Machine-learning estimates, not calculations

Calculations on NbN(10-12) [P-6m2] grown on Y₃Ge₅(001) [Fdd2] with ML-estimated r2SCAN+rVV10 yield a work of separation of 3.25 J/m².

With ML-estimated r2SCAN+rVV10, we obtain for RbLaS₂(0001) [R-3m] grown on La₂O₂Te(102) [I4/mmm] a work of separation of 0.56 J/m².

Calculations on Zr₉S₂(001) [I4₁/amd] grown on BaZrO₃(100) [Pm-3m] with ML-estimated r2SCAN+rVV10 (remark: this method failed a lab check: work of separation) yield a work of separation of 2.09 J/m².

Calculations on Fm-3m Co2FeAl(100) on Fm-3m TiN(100) with ML-estimated r2SCAN+rVV10 yield a work of separation of 2.74 J/m².

With ML-estimated r2SCAN+rVV10, we obtain for ZrRh₃(110) [Pm-3m] grown on LaZn(100) [Pm-3m] a work of separation of 4.33 J/m².

Calculations on Pm-3n Nb3Ge(111) on I4/mcm CoSn2(100) with ML-estimated r2SCAN+rVV10 yield a work of separation of 2.97 J/m².

Calculations on MnIr(110) [P4/mmm] grown on Ti₃Ge(110) [I-4] with ML-estimated r2SCAN+rVV10 yield a work of separation of 3.96 J/m².

Calculations on P6/mmm YGa2(10-11) on Pa-3 CuS2(110) with ML-estimated r2SCAN+rVV10 yield a work of separation of 2.48 J/m².

With ML-estimated r2SCAN+rVV10, we obtain for ScB₁₂(100) [Fm-3m] grown on WSi₂(001) [I4/mmm] a work of separation of 3.42 J/m².

With ML-estimated r2SCAN+rVV10, we obtain for a TiN(001)/Ti₂N(111) stack (remark: this method has passed no lab check, and failed one on pairs that react) a work of separation of 2.48 J/m².

With ML-estimated r2SCAN+rVV10, we obtain for I41/amd YSi2(001) on P4/mmm Ba2Nb5O9(001) a work of separation of 1.25 J/m².

Calculations on YH₂(111) [Fm-3m] grown on MgSe(100) [Fm-3m] with ML-estimated r2SCAN+rVV10 (remark: this method failed a lab check: work of separation) yield a work of separation of 0.8 J/m².

Calculations on K₂Pt(111) [Fm-3m] grown on MoS₂(0001) [P6₃/mmc] with ML-estimated r2SCAN+rVV10 yield a work of separation of 0.39 J/m².

With ML-estimated r2SCAN+rVV10, we obtain for YSb(100) [Fm-3m] grown on MoSe₂(0001) [P6₃/mmc] (remark: this method failed a lab check: work of separation) a work of separation of 0.34 J/m².

Calculations on I-42d CuInS2(110) on P21/m PbTi3O7(100) with ML-estimated r2SCAN+rVV10 yield a work of separation of 0.94 J/m².

With ML-estimated r2SCAN+rVV10, we obtain for NbAs(001) [I4₁md] grown on Nb₂GaC(0001) [P6₃/mmc] a work of separation of 4.57 J/m².